Rough figures, taken from calculations and perturbed at random

compound  symmetry  system  method  remark  result
cubic Sc2O3  Ia-3  Mg on Sc's site next to Si on Sc's site  approximate HSE06  -  binding energy (positive if they attract) (Mg_Sc(0) + Si_Sc(+1) → Mg_Sc–Si_Sc(+1)) 0.7 eV
diamond cubic Si  Fd-3m, cubic  substitutional S dopant complexed with a substitutional Pt dopant  approximate HSE06  -  transition level above valence band (0/-2) 1.06 eV
4H-SiC  P63mc  Al on Si's site next to Be on Si's site  approximate HSE06  -  binding energy (positive if they attract) (Al_Si(-1) + Be_Si(-1) → Al_Si–Be_Si(-2)) -0.41 eV
wurtzite GaN  P63mc  Cd on Ga's site next to P on N's site  approximate HSE06  Cd_Ga–P_N(+4) can rearrange into a lower defect; Cd_Ga–P_N(+4) may not be converged; Cd_Ga–P_N can rearrange into a lower defect  transition level above valence band (+4/0) 0.57 eV
rocksalt MgO  -  O vacancy complexed with substitutional N on the O site  approximate HSE06  -  transition level above valence band (+1/0) 2.85 eV
ordered Hf0.5Zr0.5O2  Pc, monoclinic  substitutional W on the Hf site complexed with substitutional F on the O site, modeled as an ordered alloy  approximate HSE06  -  binding energy (positive if they attract) (F_O(+1) + W_Hf(+1) → F_O–W_Hf(+2)) -0.35 eV
ZnGaInO4  P2/m, monoclinic  Ga vacancy complexed with Zn on the Ga site, modeled as an ordered alloy  approximate HSE06  the host may rearrange around Zn_Ga–v_Ga(-1); the host may rearrange around v_Ga(0); v_Ga can rearrange into a lower defect  binding energy (positive if they attract) (Zn_Ga(-1) + v_Ga(0) → Zn_Ga–v_Ga(-1)) 0.58 eV
beta-Ga2O3  C2/m, monoclinic  substitutional N on the O site complexed with substitutional Al on the Ga site  approximate HSE06  -  binding energy (positive if they attract) (Al_Ga(0) + N_O(0) → Al_Ga–N_O(0)) -0.01 eV